Estimates for ideal, clean interfaces

Compound, Theory, Remark, Work of separation [J/m^2]
LiPd(10-10) [P-6m2]/MgCN2(01-12) [R-3m], estimated r²SCAN+rVV10, this method failed a lab check: work of separation, 0.8
I41/amd Sn(100) on P63mc MgTe(10-10), estimated r²SCAN+rVV10, this method failed a lab check: work of separation, 0.5
NbRh3(100) [Pm-3m]/AuZn(111) [Pm-3m], estimated r²SCAN+rVV10, -, 3.7
AlInAs2(112) [P-4m2] [zincblende (110)]/Na2HgO2(001) [I4/mmm], estimated r²SCAN+rVV10, -, 0.4
LaZn(100) [Pm-3m]/Ti2O(0001) [P-3m1], estimated r²SCAN+rVV10, -, 3.1
Ni3S2(10-11) [R32]/Sr3As4(110) [Fdd2], estimated r²SCAN+rVV10, this method failed a lab check: work of separation, 1
LaPd3(100) [Pm-3m]/Pt2Si(112) [I4/mmm], estimated r²SCAN+rVV10, -, 3.1
Pt2Si(101) [I4/mmm]/Ni2Si(001) [Pnma], estimated r²SCAN+rVV10, -, 3.2